- I4/mmm Sr4P2O(110) on R-3m Bi2Se3(0001), fit 2: ML-r²SCAN+rVV10 with HSE06 band edges valence-band edge of the film above that of the substrate 0.91 eV
- cubic SrS(100) on top of monoclinic LaNbO4(110): ML-r²SCAN+rVV10 with HSE06 band edges valence-band edge of the film above that of the substrate 1.62 eV
- orthorhombic CaCl2(110) on top of orthorhombic SnTe(100): ML-r²SCAN+rVV10 with HSE06 band edges valence-band edge of the film above that of the substrate -4.30 eV
- cubic InSb(100) on top of orthorhombic GeAsSe(001): ML-r²SCAN+rVV10 with HSE06 band edges valence-band edge of the film above that of the substrate 1.77 eV
- tetragonal Cu2HgGeS4(001) on top of rock-salt MgO(100): ML-r²SCAN+rVV10 with HSE06 band edges valence-band edge of the film above that of the substrate 1.57 eV
- cubic HfO2(111) on top of antiperovskite Sr3BiN(100), fit 3: ML-r²SCAN+rVV10 with HSE06 band edges valence-band edge of the film above that of the substrate -4.31 eV
- hexagonal BN(0001) on top of cubic CaO(100): ML-r²SCAN+rVV10 with HSE06 band edges valence-band edge of the film above that of the substrate -1.57 eV
- cubic RbCl(100) on top of hexagonal MoS2(0001): ML-r²SCAN+rVV10 with HSE06 band edges valence-band edge of the film above that of the substrate -1.46 eV
- cubic InSb(100) on top of cubic Si(111): ML-r²SCAN+rVV10 with HSE06 band edges valence-band edge of the film above that of the substrate 0.32 eV
- cubic PbS(100) on top of rocksaline MgMoN2(10-12): ML-r²SCAN+rVV10 with HSE06 band edges valence-band edge of the film above that of the substrate -0.48 eV
- rhombohedral MgPdF6(01-12) on top of wolframite InNbO4(010): ML-r²SCAN+rVV10 with HSE06 band edges valence-band edge of the film above that of the substrate -2.30 eV
- Fm-3m CsF(100) on Pbam Pb3O4(110): ML-r²SCAN+rVV10 with HSE06 band edges valence-band edge of the film above that of the substrate -2.28 eV
- I41/amd ZrSiO4(100) on R-3c Al2O3(11-23), fit 2: ML-r²SCAN+rVV10 with HSE06 band edges valence-band edge of the film above that of the substrate -0.61 eV
- C2/m BaBiO3(010) on Imma MgB7(011): ML-r²SCAN+rVV10 with HSE06 band edges valence-band edge of the film above that of the substrate -0.12 eV
- cubic GaSb(110) on top of tetragonal Ba2TiSi2O8(100): ML-r²SCAN+rVV10 with HSE06 band edges valence-band edge of the film above that of the substrate 4.47 eV
- monoclinic Ta2O5(100) on top of rhombohedral Al2O3(0001), fit 2: ML-r²SCAN+rVV10 with HSE06 band edges valence-band edge of the film above that of the substrate -0.52 eV